Estimated by a model fitted to DFT

formula, space group, system, theory, remark, result
tetragonal SrTiO3, -, one Li atom in place of a host Ti atom adjacent to Cl on the O sublattice, ML-HSE06, -, binding energy (positive if they attract) (Fermi level at the host's own trapped hole's level) 0.87 eV
monoclinic HfO2, -, Li-on-Hf substitution with one Sn atom in place of a host Hf atom as its nearest neighbour, ML-estimated HSE06, -, neutral-state association energy 0.25 eV
silicon, -, Ga on the Si sublattice and substitutional Br on the Si site side by side, ML-HSE06, -, charge-conserving binding energy for Br_Si(+2) + Ga_Si(-1) → Br_Si–Ga_Si(+1) 1.5 eV
3C-SiC, F-43m, C_Si-Ru_C complex, ML-predicted HSE06, -, binding energy in the neutral charge state 2.32 eV
θ-Al2O3, -, first-neighbour pair formed by P substituting for Al and the Ga-on-Al substitution, ML-predicted HSE06, -, neutral-state association energy 0.07 eV
"crystalline InGaZnO4, with Ga and Zn ordered in rows", -, interstitial S atoms in the -2 charge state, estimated r2SCAN, -, activation energy for migration 1.16 eV
monoclinic ZrO2, -, nearest-neighbor pair of Na replacing a Zr atom and a C atom occupying an O site, ML-HSE06, -, binding energy (positive if they attract) (between neutral defects) 8.28 eV
bixbyite In2O3, -, C on In's site next to N on O's site, ML-predicted HSE06, shallow levels aren't counted, +4/+3 thermodynamic level (from VBM) 1.24 eV